Crystal  Theory  Remark  E_c − E_F at the interface [eV]
AlB2-type ThNi2(10-10)/tetragonal Si3Ge(112) [diamond structure (110)] Schottky contact  ML-r2SCAN+rVV10 with HSE06 band edges  this method failed a lab check  0.4